tetragonal AgCuInS4Tc (space group P4mm) by ML-r2SCAN -> plasma frequency 1.07 eV
tetragonal Nb3P2V2Zr (space group P4mm) by ML-r2SCAN -> plasma frequency 3.62 eV
monoclinic As2MgNi5 (space group P2_1/m) by ML-r2SCAN -> plasma frequency 2.87 eV
ScRh5Ga2 (space group I4/mmm) by ML-r2SCAN -> plasma frequency 3.79 eV
Y2ScAu6 (space group C2/m) by ML-r2SCAN -> plasma frequency 3.87 eV
trigonal Ag2CrGa2 (space group P-3m1) by ML-r2SCAN+U -> plasma frequency 4.77 eV
orthorhombic Ba8Br2Cd3Hg3 (space group Cmmm) by ML-r2SCAN -> plasma frequency 1.93 eV
rhombohedral Al8Cu6Ge (space group R-3) by ML-r2SCAN -> plasma frequency 5.49 eV
trigonal Al2Ni9Ti4 (space group P3m1) by ML-r2SCAN -> plasma frequency 2.09 eV
hexagonal Ba4Ga5InSr (space group P-6m2) by ML-r2SCAN -> plasma frequency 2.27 eV
La2Mn3Ga3Hg4 (space group Cmcm) by ML-r2SCAN -> plasma frequency 2.46 eV
tetragonal Co2IrMn (space group P4/mmm) by ML-r2SCAN -> plasma frequency 5.13 eV